a-Al2O3 covered by crystalline VScN2, with 7 O/nm² at the interface by ML-r²SCAN (remark: a learned potential made the glass) => work of adhesion Wad for rigid separation 3.17 J/m²
a-HfO2 covered by CdV by ML-r²SCAN (remark: a learned potential made the glass) => work of adhesion Wad for rigid separation 0.93 J/m²
crystalline Hf3AlV4 on amorphous HfO2 with 2 O/nm² between them by ML-r²SCAN (remark: a learned potential made the glass) => work of adhesion Wad for rigid separation 3.63 J/m²
a-Al2O3 covered by crystalline Zr3Ti by ML-r²SCAN (remark: a learned potential made the glass) => work of adhesion Wad for rigid separation 4.11 J/m²
a-Al2O3 covered by Ga by ML-r²SCAN (remark: a learned potential made the glass) => work of adhesion Wad for rigid separation 0.68 J/m²
a-SiO2 covered by crystalline MoRe by ML-r²SCAN (remark: a learned potential made the glass) => work of adhesion Wad for rigid separation 1.68 J/m²
crystalline HfTiN2 on amorphous ZrO2 by ML-r²SCAN (remark: a learned potential made the glass) => work of adhesion Wad for rigid separation 2.58 J/m²
a-HfO2 covered by crystalline Lu3Mg by ML-r²SCAN (remark: a learned potential made the glass) => work of adhesion Wad for rigid separation 4.16 J/m²
Nb3Ni on amorphous ZrO2 by ML-r²SCAN (remark: a learned potential made the glass) => work of adhesion Wad for rigid separation 3.26 J/m²
a-HfSiO4 covered by crystalline Ni3Tc by ML-r²SCAN (remark: a learned potential made the glass) => work of adhesion Wad for rigid separation 1.12 J/m²
a-HfO2 covered by Bi3Hf by ML-r²SCAN (remark: a learned potential made the glass) => work of adhesion Wad for rigid separation 1.04 J/m²
a-SiO2 covered by ScNb by ML-r²SCAN (remark: a learned potential made the glass) => work of adhesion Wad for rigid separation 3.45 J/m²
a-SiO2 covered by Sc3Mo by ML-r²SCAN (remark: a learned potential made the glass) => work of adhesion Wad for rigid separation 3.53 J/m²
a-ZrO2 covered by crystalline WZrN2, with 7 O/nm² at the interface by ML-r²SCAN (remark: a learned potential made the glass) => work of adhesion Wad for rigid separation 4.32 J/m²
a-Al2O3 covered by IrNi, with 2 O/nm² at the interface by ML-r²SCAN (remark: a learned potential made the glass) => work of adhesion Wad for rigid separation 1.72 J/m²
a-HfO2 covered by Ca3Ir by ML-r²SCAN (remark: a learned potential made the glass) => work of adhesion Wad for rigid separation 2.68 J/m²
a-HfSiO4 covered by Zr3Mg by ML-r²SCAN (remark: a learned potential made the glass) => work of adhesion Wad for rigid separation 1.89 J/m²
a-SiO2 covered by Pd3La by ML-r²SCAN (remark: a learned potential made the glass) => work of adhesion Wad for rigid separation 1.35 J/m²
a-Al2O3 covered by largely disordered Y3Mo, with 4.5 O/nm² at the interface by ML-r²SCAN (remark: a learned potential made the glass) => work of adhesion Wad for rigid separation 3.56 J/m²
a-Al2O3 covered by crystalline Ru3Ir by ML-r²SCAN (remark: a learned potential made the glass) => work of adhesion Wad for rigid separation 1.34 J/m²
Ir3Si on amorphous SiO2 by ML-r²SCAN (remark: a learned potential made the glass) => work of adhesion Wad for rigid separation 0.56 J/m²
a-ZrO2 covered by crystalline WYN2, with 2 O/nm² at the interface by ML-r²SCAN (remark: a learned potential made the glass) => work of adhesion Wad for rigid separation 3.94 J/m²
a-Al2O3 covered by InW by ML-r²SCAN (remark: a learned potential made the glass) => work of adhesion Wad for rigid separation 0.50 J/m²
WNb on amorphous HfO2 with 4.5 O/nm² between them by ML-r²SCAN (remark: a learned potential made the glass) => work of adhesion Wad for rigid separation 3.32 J/m²
a-HfO2 covered by RhSc by ML-r²SCAN (remark: a learned potential made the glass) => work of adhesion Wad for rigid separation 3.42 J/m²
a-ZrO2 covered by Fe3Al by ML-r²SCAN (remark: a learned potential made the glass) => work of adhesion Wad for rigid separation 2.31 J/m²
a-Al2O3 covered by Be3Si by ML-r²SCAN (remark: a learned potential made the glass) => work of adhesion Wad for rigid separation 2.44 J/m²
a-HfO2 covered by crystalline Fe3Cu by ML-r²SCAN (remark: a learned potential made the glass) => work of adhesion Wad for rigid separation 1.74 J/m²
a-HfO2 covered by Sn3Rh by ML-r²SCAN (remark: a learned potential made the glass) => work of adhesion Wad for rigid separation 0.39 J/m²
a-HfSiO4 covered by largely disordered AlPd, with 7 O/nm² at the interface by ML-r²SCAN (remark: a learned potential made the glass) => work of adhesion Wad for rigid separation 2.76 J/m²
a-HfSiO4 covered by Ta3Pt by ML-r²SCAN (remark: a learned potential made the glass) => work of adhesion Wad for rigid separation 2.10 J/m²
a-ZrO2 covered by largely disordered NiTa, with 2 O/nm² at the interface by ML-r²SCAN (remark: a learned potential made the glass) => work of adhesion Wad for rigid separation 3.75 J/m²